Rough figures, taken from calculations and perturbed at random

approximate hybrid DFT (HSE06) run on baddeleyite-type hafnium dioxide, Ta_Hf–Al_Hf complex finished: binding energy (positive if they attract) (between neutral defects) = 3.94 eV